Machine-learning estimates, not calculations

hexagonal LaZn5 (10-10)/hexagonal Lu (10-10) junction
functional: ML-predicted r2SCAN+rVV10
W_sep: 2.99 J m⁻²